# Surrogate-model predictions for known or invented materials

crystal & space group & case & method & result \\
\hline
Ca4OF6 & P4_2/nmc, No. 137 & - & ML-r²SCAN & average LTC at 300 K excluding isotope scattering, from r2SCAN Boltzmann transport calculations 5.6 W/(m·K) \\
Y2GeO4S & Pbcm, No. 57 & at 300 K & ML-r²SCAN & lattice contribution to thermal conductivity in the isotopically pure limit 4.1 W/(m·K) \\